Estimated by a model fitted to DFT

Calculations on Ge migration by the interstitial mechanism in SnO (P4/nmm) (tetragonal, charge -2) with estimated r²SCAN yield a migration barrier of 0.95 eV.

With ML-HSE06, we obtain for Sc migration by the interstitial mechanism in LiTaO3 (R3c) (rhombohedral, charge +3) a migration barrier of 2.59 eV.

Calculations on Li migration by the vacancy mechanism in Ga2O3 (C2/m) (β-phase, on Ga's site, paired with a vacancy of Ga, charge -5) with ML-predicted r²SCAN yield a migration barrier of 1.68 eV.

With surrogate r²SCAN, we obtain for Nb-vacancy-assisted migration of Nb-site vanadium in bcc Nb a migration barrier of 1.05 eV.

Calculations on N-vacancy-assisted migration of N-site Al in rock-salt TiN with ML-r²SCAN yield a migration barrier of 4.08 eV.

Calculations on Sn interstitial migration in cuprite Cu₂O (q=+2) with ML-estimated r²SCAN yield a migration barrier of 0.57 eV.

Calculations on Sb migration by the vacancy mechanism in ZnSe (F-43m) (zinc-blende, on Zn's site, paired with a vacancy of Zn, charge +1) with ML-HSE06 yield a migration barrier of 1.84 eV.

With ML-r²SCAN, we obtain for Ir-vacancy-assisted migration of Ir-site Br in fcc Ir a migration barrier of 2 eV.

With estimated r²SCAN, we obtain for B-vacancy-assisted migration of B-site Hf in zinc-blende BAs (q=-2) a migration barrier of 3.69 eV.

With surrogate HSE06, we obtain for O-vacancy-assisted migration of O-site Te in rutile SnO₂ (q=0) a migration barrier of 3.34 eV.

With ML-estimated r²SCAN, we obtain for W migration by the vacancy mechanism in Sc2O3 (Ia-3) (bixbyite, on Sc's site, paired with a vacancy of Sc, charge 0) a migration barrier of 3.17 eV.

Calculations on S interstitial migration in ordered zinc-blende SiGe (q=+1) with estimated r²SCAN yield a migration barrier of 1.17 eV.